compound	space group	system	theory	remark	result
Sc2Zr6Ga3C4Br	P-6m2, No. 187	-	ML-r²SCAN	-	theoretical density 6.01 g/cm^3
CaTi6Co7C7	P42/mmc	-	ML-r²SCAN	-	cohesive energy of the solid 6.03 eV atom⁻¹
BaAg2TiSe3Te	P1	-	ML-r2SCAN+rVV10 and r2SCAN	-	maximum thickness-mode electromechanical coupling coefficient k_t² 1.93 %
(010)-oriented Cs3AlGe2O7 surface	C2/c, No. 15	-	ML-r²SCAN	-	direction-averaged surface stress (tensile positive) 0.25 N/m
Mn2MgIr2	C2/m, No. 12	-	ML-r²SCAN	-	v_l 4.67 km s⁻¹
PrMnP2O7	Cm, No. 8	-	ML-HSE	-	high-frequency polarizability α_∞ 13.6 Å³ per formula unit
Ti3Zn2NiSn3	Aem2, No. 39	-	ML-r²SCAN	-	DOS(E_F) 0.466 per eV per atom
Pd6Ag2BAs	R-3, No. 148	-	ML-r²SCAN	-	rms electron group velocity at E_F 4.73 ×10⁵ m/s
TaZnNiRh	P4mm, No. 99	-	ML-r²SCAN	-	bulk modulus (K) 203 GPa
CaZnPF	P4/nmm, No. 129	-	ML-r²SCAN	-	Debye temperature from the mean lattice vibrational frequency 408 K
Bi3YS6	R-3	-	ML-r2SCAN+rVV10	-	valence-band separation E_v1 − E_v2 0.031 eV
Ti2NS2	R-3m, No. 166	-	ML-r²SCAN	-	Pugh's ratio B/G 1.62
Nb12PdAg3	Pmmm	-	ML-r²SCAN	-	imaginary part of the dielectric constant due to interband transitions at 0.75 eV 85
ScMgHfMo	P4mm, No. 99	-	ML-r²SCAN	-	imaginary part of the dielectric constant due to interband transitions at 1.5 eV 22.9
Sc2Fe5GaB2	P4/mbm, No. 127	-	ML-r²SCAN	-	imaginary part of the dielectric constant due to interband transitions at 1.25 eV 28.4
cobalt aluminide (110) on top of wolframite-type indium tantalate (010)	-	-	ML-r2SCAN+rVV10	this method failed a lab check	equilibrium contact angle 112 deg
Li2CuMn	F-43m, No. 216	-	ML-r2SCAN+rVV10	-	cohesive energy of the solid 2.67 eV atom⁻¹
Y3GaSi	Cmmm, No. 65	-	ML-r²SCAN	-	atomic volume 25.0 Å³ per atom
SiPo2	P21/c	at 300 K	ML-r2SCAN+rVV10	-	frequency at 50% cumulative lattice thermal conductivity 22.3 cm⁻¹
AuAlI2	Pccm, No. 49	-	ML-r2SCAN + spin-orbit coupling	-	spin splitting ΔE_VB 0.00 meV
Bi3GaS6	R3m, No. 160	-	ML-r2SCAN+rVV10	-	magnetization M 0.000 μB/atom
ScNbAlBO7	P-1	-	ML-HSE	-	double refraction 0.099
Mn2VAg2OF10	R3, No. 146	absolute temperature 300 K	ML-r2SCAN+U	-	median τ of heat-carrying phonons 2.57 ps
Cu3Fe2(SeO3)6	P-1, No. 2	absolute temperature 300 K	ML-r2SCAN+U	-	% of heat-carrying phonon scattering from 4ph processes 11.1
(102)-oriented Ag2IF7 surface	P21/c, No. 14	-	ML-r²SCAN	-	position of filled surface states above the valence band edge 0.173 eV
Pb2SnBr6	P-31m, No. 162	-	ML-r2SCAN + spin-orbit coupling	-	VB spin-splitting coefficient α 0.0000 eV Å
Sr2CSnO6	Fm-3m	at 300 K	ML-r²SCAN	-	median τ of heat-carrying phonons 1.82 ps
SrFe2ON2	Pmmn	-	ML-r2SCAN shifted to the HSE06 gap	-	refractive index n (λ → ∞) 2.72
Sr2CdZrS5	Cmc21	-	ML-HSE	-	predicted E_g^SOC 1.92 eV
orthorhombic perovskite sodium zinc fluoride	-	-	ML-r²SCAN	-	electron effective mass along [001] 0.52 mₑ
lanthanum aluminate (10-14) [R-3c]/gallium arsenide (110) [F-43m] junction	-	-	ML-r2SCAN+rVV10 with HSE06 band edges	-	CBM of LaAlO3 relative to GaAs 0.04 eV
ZrCoPd	Imma, No. 74	-	ML-r²SCAN	-	abs(P(E_F)) 0.7 %